Rough figures, taken from calculations and perturbed at random

formula; system; functional; result
4H-SiC; complex of substitutional B on the Si site and substitutional vanadium on the Si site; approximate HSE06; (-1/-2) thermodynamic transition level below the conduction band edge 0.3 eV
monoclinic HfO2; complex of substitutional Sc on the Hf site and the Si-on-Hf substitution at nearest-neighbour separation; approximate HSE06; CBM-referenced depth of ε(0/-1) 4.68 eV